Estimated by a model fitted to DFT

1. orthorhombic Ti9Se2(010)/tetragonal BaTe2(112): ML-r²SCAN+rVV10 (remark: this method failed a lab check: work of separation) work of interfacial separation 1.84 J m-2